Surrogate-model predictions

Compound, Symmetry, System, Theory, Result
cubic BN, -, Al dopant on a B site paired with a P dopant on a B site (Al_B–P_B), ML-estimated HSE06, association energy for neutral defects (isolated defects minus complex) 0.38 eV
α-quartz O2Si, -, Sn dopant on a Si site paired with an Y dopant on a Si site (Sn_Si–Y_Si), ML-estimated HSE06, association energy for EF at midgap (isolated defects minus complex) -0.08 eV
HfZrO4, Pc, "Ge on Hf's site next to interstitial Zr, an ordered alloy", ML-predicted HSE06, association energy for Ge_Hf^{2-} + Zr_i^{1+} -> (Ge_Hf–Zr_i)^{1-} (isolated defects minus complex) 1.85 eV
sapphire (Al2O3), -, Fe dopant on an Al site paired with an O vacancy (Fe_Al–V_O), estimated HSE06, association energy for neutral defects (isolated defects minus complex) 1.69 eV
polar orthorhombic HfO2, No. 29, Se dopant on an O site paired with a Zr dopant on a Hf site (Se_O–Zr_Hf), ML-predicted HSE06, association energy for neutral defects (isolated defects minus complex) 0.04 eV
wurtzite GaN, P63mc, Y on Ga's site next to interstitial Ga, ML-estimated HSE06, association energy for EF at the VBM (isolated defects minus complex) 1 eV
2H-MoS2, No. 194, Fe dopant on a Mo site paired with a Ta dopant on a Mo site (Fe_Mo–Ta_Mo), ML-HSE06, association energy for EF at the CBM (isolated defects minus complex) -0.11 eV
zircon-type HfO4Si, -, Al dopant on a Hf site paired with a Zn dopant on a Si site (Al_Hf–Zn_Si), surrogate HSE06, association energy for EF at the VBM (isolated defects minus complex) 0.52 eV
diamond-cubic Ge, Fd-3m, vacancy of Ge next to interstitial K, estimated HSE06, association energy for V_Ge^{2-} + K_i^{1+} -> (V_Ge–K_i)^{1-} (isolated defects minus complex) 1.17 eV
4H-CSi, -, Ge dopant on a Si site paired with a Te dopant on a Si site (Ge_Si–Te_Si), ML-estimated HSE06, association energy for Ge_Si^{0} + Te_Si^{0} -> (Ge_Si–Te_Si)^{0} (isolated defects minus complex) -0.05 eV
GaInO4Zn, No. 10, "Sc dopant on an In site paired with a Sc dopant on a Zn site (Sc_In–Sc_Zn), ordered alloy structure", surrogate HSE06, association energy for Sc_In^{0} + Sc_Zn^{1+} -> (Sc_In–Sc_Zn)^{1+} (isolated defects minus complex) 0.11 eV
C, No. 227, Be at a substitutional site paired with Be at a substitutional site (Be_C–Be_C), ML-HSE06, association energy for EF at midgap (isolated defects minus complex) 0.98 eV
beta-N4Si3, No. 176, In dopant on a Si site paired with a Zr dopant on a Si site (In_Si–Zr_Si), ML-HSE06, association energy for In_Si^{1-} + Zr_Si^{2-} -> (In_Si–Zr_Si)^{3-} (isolated defects minus complex) -0.84 eV
cubic O3Y2, -, C dopant on an Y site paired with a Hf dopant on an Y site (C_Y–Hf_Y), ML-HSE06, association energy for neutral defects (isolated defects minus complex) 2.37 eV
rock-salt MgO, -, O vacancy paired with the K interstitial (V_O–K_i), ML-HSE06, association energy for V_O^{0} + K_i^{1+} + e⁻ -> (V_O–K_i)^{0} (isolated defects minus complex) 0.77 eV
diamond cubic Si, -, Pt at a substitutional site paired with the Cr interstitial (Pt_Si–Cr_i), ML-predicted HSE06, association energy for Pt_Si^{1-} + Cr_i^{1+} -> (Pt_Si–Cr_i)^{0} (isolated defects minus complex) 1.33 eV
monoclinic O2Zr, -, Al dopant on a Zr site paired with a Sn dopant on a Zr site (Al_Zr–Sn_Zr), surrogate HSE06, association energy for Al_Zr^{0} + Sn_Zr^{0} -> (Al_Zr–Sn_Zr)^{0} (isolated defects minus complex) 0.18 eV
tungstenite (S2W), No. 194, La dopant on a W site paired with a Mo dopant on a W site (La_W–Mo_W), ML-predicted HSE06, association energy for EF at midgap (isolated defects minus complex) -0.09 eV
rutile GeO2, -, H interstitial paired with the H interstitial (H_i–H_i), estimated HSE06, association energy for H_i^{1+} + H_i^{1+} + 2 e⁻ -> (H_i–H_i)^{0} (isolated defects minus complex) 0.23 eV
sinoite (N2OSi2), -, Mg dopant on a Si site paired with an Y dopant on a Si site (Mg_Si–Y_Si), ML-HSE06, association energy for Mg_Si^{2-} + Y_Si^{1-} -> (Mg_Si–Y_Si)^{3-} (isolated defects minus complex) -1.32 eV
zinc-blende InP, F-43m, Mo on In's site next to interstitial Ni, estimated HSE06, association energy for EF at midgap (isolated defects minus complex) 0.27 eV
wurtzite OZn, No. 186, Al dopant on a Zn site paired with a Mn dopant on a Zn site (Al_Zn–Mn_Zn), ML-HSE06, association energy for Al_Zn^{1+} + Mn_Zn^{1+} -> (Al_Zn–Mn_Zn)^{2+} (isolated defects minus complex) -0.42 eV
zinc-blende AsGa, No. 216, Zn dopant on a Ga site paired with an As self-interstitial (Zn_Ga–As_i), ML-HSE06, association energy for Zn_Ga^{1-} + As_i^{2+} + h⁺ -> (Zn_Ga–As_i)^{2+} (isolated defects minus complex) 0.99 eV
rhombohedral LaAlO3, R-3c, C on La's site next to Ga on Al's site, ML-predicted HSE06, association energy for C_La^{1+} + Ga_Al^{0} -> (C_La–Ga_Al)^{1+} (isolated defects minus complex) 0.18 eV